Estimated by a model fitted to DFT

MoO₂(101) [P4₂/mnm]/TiSb₂(112) [I4/mcm] stack; ML-estimated r2SCAN+rVV10; work of separation: 2.1 J/m²
P3112 V6C5(0001) on P63/mmc Ta2AlC(0001); ML-estimated r2SCAN+rVV10; work of separation: 6.5 J/m²
PdHg(101) [P4/mmm]/NbAs₂(10-1) [C2/m] stack; ML-estimated r2SCAN+rVV10; work of separation: 1.5 J/m²
Ba₄As₂O(001) [I4/mmm]/AlAs(110) [F-43m] stack; ML-estimated r2SCAN+rVV10; work of separation: 0.6 J/m²
YMg(110) [Pm-3m]/Ta₂C(01-11) [P-3m1] stack; ML-estimated r2SCAN+rVV10; work of separation: 2.7 J/m²
K₃OI(110) [Pm-3m]/SnTe(100) [Fm-3m] stack; ML-estimated r2SCAN+rVV10; work of separation: 0.3 J/m²
Al(100) [Fm-3m]/KInTe₂(110) [I4/mcm] stack; ML-estimated r2SCAN+rVV10 (remark: this method failed a lab check: work of separation); work of separation: 0.7 J/m²
TiW(100) [Fd-3m] [bcc (100)]/YOF(0001) [R-3m] stack; ML-estimated r2SCAN+rVV10 (remark: this method failed a lab check: work of separation); work of separation: 1.1 J/m²
SrPd₂(110) [Fd-3m]/Si₃N₄(10-10) [P31c] stack; ML-estimated r2SCAN+rVV10 (remark: this method failed a lab check: work of separation); work of separation: 2.9 J/m²
Pm-3m TbHg(110) on I4/mcm Hf2Si(101); ML-estimated r2SCAN+rVV10; work of separation: 2.6 J/m²
ThRh₃(100) [Pm-3m]/YIr₂(100) [Fd-3m] stack; ML-estimated r2SCAN+rVV10; work of separation: 4.4 J/m²
Ir₂Si(010) [Pnma]/K(100) [Im-3m] stack; ML-estimated r2SCAN+rVV10; work of separation: 1.5 J/m²